Learned estimates of DFT results (not first-principles results):

La8NP4S3 (R-3m, rhombohedral); ML-r²SCAN+rVV10 (remark: probably metallic, and in good metals electrons carry most of the heat); minimum lattice thermal conductivity: 0.718 W/(m K)
Ba2Mn3Fe15Pt3Au2 (C2/m); ML-DFT (r2SCAN) (remark: probably metallic, and in good metals electrons carry most of the heat); minimum lattice thermal conductivity: 0.694 W/(m K)
P4H12N6O3 (P-1, triclinic); ML-r²SCAN+rVV10; minimum lattice thermal conductivity: 0.96 W/(m K)
Mg3AlPd (Cmm2, orthorhombic); ML-DFT (r2SCAN) (remark: probably metallic, and in good metals electrons carry most of the heat); minimum lattice thermal conductivity: 0.92 W/(m K)
Ca2PdNiSb2 (P-6m2); ML-DFT (r2SCAN) (remark: probably metallic, and in good metals electrons carry most of the heat); minimum lattice thermal conductivity: 0.585 W/(m K)
Y2Zr5ScCo13 (P-3m1, trigonal); ML-DFT (r2SCAN) (remark: probably metallic, and in good metals electrons carry most of the heat); minimum lattice thermal conductivity: 0.90 W/(m K)
Ti6VRu (Amm2, orthorhombic); ML-DFT (r2SCAN) (remark: probably metallic, and in good metals electrons carry most of the heat); minimum lattice thermal conductivity: 1.03 W/(m K)
SrLaZn2In2 (P-3m1, trigonal); ML-DFT (r2SCAN) (remark: probably metallic, and in good metals electrons carry most of the heat); minimum lattice thermal conductivity: 0.533 W/(m K)
Ba7Sc14Pd2O30 (Cmcm); ML-DFT (r2SCAN); minimum lattice thermal conductivity: 1.36 W/(m K)
AuSnGe2 (C2/m, monoclinic); ML-DFT (r2SCAN) (remark: probably metallic, and in good metals electrons carry most of the heat); minimum lattice thermal conductivity: 0.523 W/(m K)
Ba6YBe2Bi8Pt8 (I-4, tetragonal); ML-DFT (r2SCAN) (remark: probably metallic, and in good metals electrons carry most of the heat); minimum lattice thermal conductivity: 0.366 W/(m K)
Er5Sc7ZnCo5 (Pmmm, orthorhombic); ML-DFT (r2SCAN) (remark: probably metallic, and in good metals electrons carry most of the heat); minimum lattice thermal conductivity: 0.613 W/(m K)
Bi2CuSe (Im-3m, cubic); ML-r²SCAN+rVV10 (remark: probably metallic, and in good metals electrons carry most of the heat); minimum lattice thermal conductivity: 0.410 W/(m K)
Ge2Rh4GaSb3 (P-4m2, tetragonal); ML-DFT (r2SCAN) (remark: probably metallic, and in good metals electrons carry most of the heat); minimum lattice thermal conductivity: 0.745 W/(m K)
Co2MnO4 (Fd-3m, cubic); ML-DFT (r2SCAN); minimum lattice thermal conductivity: 1.75 W/(m K)
YPd2P2 (P-3m1, trigonal); ML-DFT (r2SCAN) (remark: probably metallic, and in good metals electrons carry most of the heat); minimum lattice thermal conductivity: 0.85 W/(m K)